Properties predicted by machine learning for real and hypothetical materials

When ordered Mg₀.₅Cd₀.₅O (Cm, no. 8) is calculated with ML-HSE06, the estimated band gap is 2.40 eV.